Estimates for ideal, clean interfaces

CoPt (100) (P4/mmm) covered by Co (0001) (P63/mmc); estimated r2SCAN+rVV10; W_sep: 4.14 J/m^2
Pb2ZrTiO6 (110) (I4mm) [perovskite (100)] covered by SrMg2Bi2 (0001) (P-3m1); estimated r2SCAN+rVV10; W_sep: 1.25 J/m^2